Estimates, from a fitted model

ML-estimated zero-frequency dielectric constant
BaO2PTa: 51
Sr4LaB3O10: 11.2
Ge3Bi2Te9: 56
Li4H3ClO3: 4.90
Cd3O4 (#14): 12.1
Tl3NO4: 14.8
K5AgS9O30 (#43): 6.0
V4NiO11: 12.1
PrScAl6S12: 14.7
Ca3TbRhO6: 13.5
KTmSiO4: 9.4
Cu0.1Cs0.9I: 6.0
SrLa2TeO6: 16.5
CoSnO3: 11.7
CaNiO2: 12.8
Al2InO6Pr: 15.3